Machine-learning estimates, not calculations

Compound & Theory & Remark & Result \\
\hline
InS(100)/SrF2(110) junction & ML-estimated r2SCAN+rVV10 & - & separation work 0.5 J/m2 \\
I-4 Cu2ZnSnSe4(100) on Fm-3m RbF(100) & ML-estimated r2SCAN+rVV10 & - & separation work 0.19 J/m2 \\
Ir3Si(001)/Sr3SnO(100) junction & ML-estimated r2SCAN+rVV10 & - & separation work 2.88 J/m2 \\
Bi(0001) deposited on Cu2O(111) (cuprite structure) & ML-estimated r2SCAN+rVV10 & this method failed a lab check: a work of adhesion's change between two substrates & ideal work of separation (W_sep) 0.84 J/m2 \\
SrAgP(0001)/Ag2ZnSiS4(010) junction & ML-estimated r2SCAN+rVV10 & - & separation work 0.81 J/m2 \\
cubic GeTe(110)/TlCl(100) junction & ML-estimated r2SCAN+rVV10 & - & separation work 0.25 J/m2 \\
Re(10-10)/Ir2P(100) junction & ML-estimated r2SCAN+rVV10 & - & separation work 6.36 J/m2 \\
Fm-3m Ir(110) on P21/m PbTi3O7(001) & ML-estimated r2SCAN+rVV10 & this method failed a lab check: work of separation & separation work 1.82 J/m2 \\
Si(100)/NdRhO3(100) junction & ML-estimated r2SCAN+rVV10 & - & separation work 3.05 J/m2 \\
PtAl(111)/BaMg2P2(0001) junction & ML-estimated r2SCAN+rVV10 & this method failed a lab check: work of separation & separation work 1.94 J/m2 \\
NbGe2(10-10)/Ta2Si(101) junction & ML-estimated r2SCAN+rVV10 & - & separation work 3.61 J/m2 \\
Nb5Si3(100)/RbAlF4(001) junction & ML-estimated r2SCAN+rVV10 & this method failed a lab check: work of separation & separation work 0.26 J/m2 \\
YSe(100)/ScAl3(111) junction & ML-estimated r2SCAN+rVV10 & - & separation work 1.4 J/m2 \\
Pt3Si(11-1)/Mg(10-10) junction & ML-estimated r2SCAN+rVV10 & - & separation work 3.06 J/m2 \\
SrTiO3(100)/Xe(100) junction & ML-estimated r2SCAN+rVV10 & - & separation work 0.24 J/m2 \\
MgAg(110)/hexagonal NbN(10-11) junction & ML-estimated r2SCAN+rVV10 & - & separation work 2.53 J/m2 \\
Fm-3m Al(111) on I4/mcm Ta2Ni(211) & ML-estimated r2SCAN+rVV10 & - & separation work 4.16 J/m2 \\
LuVO4(100)/cubic GeTe(111) junction & ML-estimated r2SCAN+rVV10 & - & separation work 0.38 J/m2 \\
Ta3AlC2(0001)/Ti3AlC2(0001) junction & ML-estimated r2SCAN+rVV10 & - & separation work 5.4 J/m2 \\
W(110) deposited on N-terminated Ta2N(11−21) (ε-Fe2N structure) & ML-estimated r2SCAN+rVV10 & this method has passed no lab check, and failed one on pairs that react & ideal work of separation (W_sep) 3.93 J/m2 \\
Nb3Au(100)/Sr2NBr(10-14) junction & ML-estimated r2SCAN+rVV10 & this method failed a lab check: work of separation & separation work 1.57 J/m2 \\
TaAs(103)/SnO2(110) junction & ML-estimated r2SCAN+rVV10 & this method failed a lab check: work of separation & separation work 1.04 J/m2 \\
P21/m Bi2In4S9(001) on Pnma Sb2S3(100) & ML-estimated r2SCAN+rVV10 & - & separation work 0.51 J/m2 \\
Pt(111)/RbNdS2(10-14) junction & ML-estimated r2SCAN+rVV10 & this method failed a lab check: work of separation & separation work 1.35 J/m2 \\